Estimated by a model fitted to DFT

[ML-predicted r2SCAN+rVV10] monoclinic MoO₂ (101̄) on a C15 ScNi₂ (111) substrate: work of separation = 3.12 J/m2